Values estimated by a neural network for known or invented materials (not first-principles results):

ML-r²SCAN with HSE06's shift gives amorphous As31Ge11Sb10Te48 (remark: a learned potential made the glass; this method failed a lab check) an estimated Eg (Tauc) of 0.66 eV.
ML-r²SCAN+rVV10 predicts that the neutral copper vacancy in tetragonal CuO2 (copper peroxide) [I-4m2, tetragonal] (Cu-rich growth conditions) has a formation energy of 2.56 eV.
ML-r2SCAN gives the (001) surface of NbVAs2S4 [P21/c] a work function φ of 5.82 eV.
ML-r2SCAN predicts that the (101) surface of Zr2TiRh3 [P4/mmm] has a work function φ of 3.72 eV.